ML-r2SCAN meta-GGA gives lanthanum aluminium oxide (LaAlO$_{3}$) [P2$_{1}$/c, #14] (T/K = 300) an isotopically pure lattice thermal conductivity of 2.79 W/(m K).